Machine-learning estimates, not calculations

crystal & symmetry & system & theory & pair binding energy ((Be_Si–vanadiumᵢ) (q = +1) formed from Be_Si (q = -1) + vanadiumᵢ (q = +2), positive means attraction) [eV] \\
\hline
α-quartz SiO2 & P3221 & Be on Si's site next to interstitial vanadium (V, which isn't a vacancy) & ML-estimated HSE06 & 4.6 \\